# Machine-learning estimates for real and hypothetical materials (not first-principles results)

formula, space group, theory, 589 nm refractive index
Zn2GaNbO6, C2/c, ML-r²SCAN shifted to the HSE06 gap, 2.10
Na2BaTe2, P-3m1, "an ML model of an independent-particle absorption spectrum (r²SCAN, shifted to HSE06's gap)", 2.35
PaGa2I3O4, P1, ML-r²SCAN+rVV10 shifted to the HSE06 gap, 2.24
Na4Au6S5, P-62c, ML-r²SCAN+rVV10 shifted to the HSE06 gap, 2.72
TlRh(PO4)2, C2/m, ML-r²SCAN shifted to the HSE06 gap, 2.18
RbGaAsH, P3m1, ML-r²SCAN shifted to the HSE06 gap, 2.93
CrSBr, Pmmn, ML-r²SCAN+rVV10 shifted to the HSE06 gap, 3.03
K3Mn3TlSnCl12, P212121, ML-r²SCAN+rVV10 shifted to the HSE06 gap, 1.89